Estimated by a model fitted to DFT

According to ML-HSE06, the first-neighbour pair formed by the Zr_Si substitutional defect and one Li atom in place of a host Si atom in quartz (SiO2) in P3221 has a pair binding energy for a Fermi level at the conduction band's bottom of 0.14 eV.

According to estimated HSE06, a complex of Nb in place of one Ca atom and a Se atom occupying a F site in fluorite CaF2 has a neutral binding energy of 4.52 eV.

At the ML-HSE06 level, In on Si's site next to P on Si's site in HfSiO4 in I41/amd (remark: shallow levels aren't counted) shows a (+2/+1) level measured from the valence band maximum of 0.02 eV.

At the surrogate HSE06 level, Si on the B site next to a Na interstitial in BN in F-43m (remark: shallow levels aren't counted) shows a +2/+1 level, VBM-referenced of 4.33 eV.

At the surrogate HSE06 level, Ga on Sc's site next to Nb on Sc's site in bixbyite Sc2O3 (remark: shallow levels aren't counted) shows a transition level above valence band (+1/0) of 4.26 eV.

At the surrogate HSE06 level, a complex of B on the C sublattice and Pd on the Si sublattice at nearest-neighbour separation in 4H-SiC in P63mc shows a binding energy (positive if they attract) (B_C(-1) + Pd_Si(0) → B_C–Pd_Si(-1)) of 0.87 eV.

At the surrogate HSE06 level, Pt on interstitial sites in charge state +2 in orthorhombic YF3 shows a diffusion barrier of 1.9 eV.

According to estimated HSE06, a K_i interstitial beside substitutional P on the Ga sublattice in wurtzite GaN (remark: shallow levels aren't counted) has an energy of the +3/+1 transition below the conduction band bottom of 0.9 eV.